ML-r2SCAN+rVV10 predicts that a Pm-3m CoAl (110)/Pnma Zn2Si (011) stack (remark: this method failed a lab check) has a W_sep of 2.67 J m⁻².
ML-r2SCAN+rVV10 predicts that Cmc21 BaZnF4(010) on P63/mmc Mo2GaC(0001) (remark: this method failed a lab check) has a W_sep of 1.11 J m⁻².
an ML model of a dielectric-dependent hybrid + SOC predicts that β-AlIn0.25Ga0.75O3/β-Ga2O3 on β-Al0.75Ga1.25O3(001) (remark: this method failed a lab check) has a valence-band edge of β-AlIn0.25Ga0.75O3 above that of β-Ga2O3 of -0.10 eV.
ML-r2SCAN+rVV10 with HSE06 band edges gives P63mc BeO (10-10) deposited on P-3m1 MgI2 (0001) a valence-band edge of BeO above that of MgI2 of -1.76 eV.